Approximate values: calculated results with some random noise added.

Approximate r2SCAN meta-GGA | In_i diffusion in alumina (C2/m, monoclinic, θ-phase, q = +3) (remark: The r2SCAN search in the smaller supercell gave a path whose top lies 0.5 eV above this path's highest saddle in that same cell; In r2SCAN a form with the displaced host atom further from the guest, or the host further rearranged, lies up to 0.5 eV below the lowest compact form; The r2SCAN search in 100 sites also met a path whose top is at only about 0.8 eV) | upper bound on the migration barrier (within the (2 0 -1) plane) | about 1.72 eV
The binding energy (positive if they attract) (between neutral defects) that approximate HSE06 hybrid DFT assigns to a pair made of a magnesium dopant on an aluminum site and an yttrium dopant on an aluminum site (Mg_Al–Y_Al) in alpha-alumina (R-3c, rhombohedral) is about 0.36 eV.
For the segregation energy (from the interior of In0.25Ga0.75N) of Zn in place of Ga or In at the interface of In0.25Ga0.75N on GaN(0001) (2.85×10¹⁴ per cm²), approximate r2SCAN meta-GGA yields 0.08 eV.
Approximate r2SCAN meta-GGA migration barrier (in all three dimensions) for Sb_i diffusion in zinc selenide (F-43m, cubic, zinc-blende, q = +3): about 0.54 eV.
The approximate HSE06 hybrid DFT result for the binding energy (positive if they attract) (between neutral defects) of a pair made of a selenium dopant on an arsenic site and a silicon dopant on a gallium site (Se_As–Si_Ga) in zinc-blende gallium arsenide (F-43m, cubic) is about 0.56 eV.
For the tungsten vacancy (V_W) in 2H-tungsten disulfide, the transition level above valence band (-1/-2) at the approximate r2SCAN meta-GGA level of theory is about 0.73 eV.
In this work, the valence offset (film less substrate) for Pnma BaSi2O5(100) on P63mc PbI2(0001) [4H polytype] at the approximate r²SCAN+rVV10 with HSE06 band edges level is about 0.0 eV.
Note on Zr migration by the vacancy mechanism in GeO2 (P42/mnm, rutile, on Ge's site, paired with a vacancy of Ge, charge -4): top of the highest hop in which the guest moves with approximate r2SCAN meta-GGA is 3.13 eV.
Using approximate r2SCAN meta-GGA, we find that the migration barrier (within the (0 0 1) plane) for N migration by the interstitial mechanism in WS2 (P63/mmc, bulk 2H, charge -1) is about 2.94 eV.
The short answer is that the approximate r²SCAN+rVV10 with HSE06 band edges valence offset (film less substrate) for cubic InAs(110) with an orthorhombic ZrO2(110) overlayer is about -3.3 eV.
The approximate HSE06 hybrid DFT result for the energy relative to the main interface site (as an interstitial, in the interior of Si) of Na in an interfacial interstitial site of the Ge-on-Si(001) heterostructure (1.69×10¹⁴ per cm²) is 0.27 eV.
The short answer is that the approximate HSE06 hybrid DFT transition level above valence band (+1/-1) for a vacancy of Se next to interstitial H in zinc-blende ZnSe (F-43m) is about 1.95 eV.
